Estimated by a model fitted to DFT

The (K_Mg–Zr_Mg) defect complex in MgO was studied in ML-HSE06 (remark: shallow levels aren't counted), where its transition level above valence band (+2/+1) equals 0.09 eV.
As on Si's site next to interstitial Cu in α-quartz SiO2 [P3221] was studied in ML-estimated HSE06 (remark: shallow levels aren't counted), where its transition level below conduction band (+2/+1) equals 5.53 eV.
Within ML-HSE06, Mg on Hf's site next to interstitial O in monoclinic HfO2 [P21/c] is found to have a binding energy (positive if they attract) (Fermi level at the conduction band's bottom) of -0.52 eV.
The (Ca_In–Lu_Ga) defect complex in InGaZnO4 [P2/m] (chemically ordered alloy) was studied in ML-HSE06 (remark: shallow levels aren't counted), where its transition level above valence band (+1/0) equals 0.22 eV.
N migration by the vacancy mechanism in SiC [P63mc] (4H, on Si's site, paired with a vacancy of Si, charge 0) was studied in ML-predicted r2SCAN, where its migration barrier equals 6.6 eV.
The (Cu_Sn–N_O) defect complex in rutile SnO2 [P4_2/mnm] was studied in surrogate HSE06 (remark: shallow levels aren't counted), where its transition level above valence band (-2/-3) equals 2.49 eV.
Re on Mo's site next to interstitial Co in 2H-MoS2 [P63/mmc] was studied in surrogate HSE06, where its binding energy (positive if they attract) (Re_Mo(0) + Co_i(0) → Re_Mo–Co_i(0)) equals 0.3 eV.
Ti on Al's site next to Y on Al's site in theta-Al2O3 [C2/m] was studied in ML-HSE06 (remark: shallow levels aren't counted), where its transition level below conduction band (0/-1) equals 0.99 eV.
Within ML-HSE06, the (P_Zn–H_i) defect complex in ZnO is found to have a binding energy (positive if they attract) (Fermi level at mid-gap) of -0.9 eV.
Within estimated r2SCAN, Sb interstitial migration in wurtzite BeO (q=0) is found to have a migration barrier of 1.43 eV.
F migration by the interstitial mechanism in Rh [Fm-3m] (fcc) was studied in surrogate r2SCAN, where its migration barrier equals 0.72 eV.
The complex formed by a Cd dopant on a Ga site and the vanadium interstitial in GaN was studied in surrogate HSE06, where its binding energy (positive if they attract) (Cd_Ga(-1) + vanadium_i(+1) → Cd_Ga–vanadium_i(0)) equals 0.95 eV.
Sb migration by the interstitial mechanism in Si3N4 [P63/m] (β-phase, charge -1) was studied in estimated r2SCAN, where its migration barrier equals 0.33 eV.
The (C_O–F_i) defect complex in cubic Sc2O3 [Ia-3] was studied in surrogate HSE06, where its binding energy (positive if they attract) (C_O(-2) + F_i(-1) → C_O–F_i(-3)) equals -0.25 eV.
Within ML-predicted HSE06, the (Ge_Si–Li_Si) defect complex in sinoite (Si2N2O) (remark: shallow levels aren't counted) is found to have a transition level below conduction band (+1/0) of 6 eV.
Within ML-estimated HSE06, B on C's site next to interstitial F in C [Fd-3m] is found to have a binding energy (positive if they attract) (B_C(-1) + F_i(-1) + h⁺ → B_C–F_i(-1)) of 0.28 eV.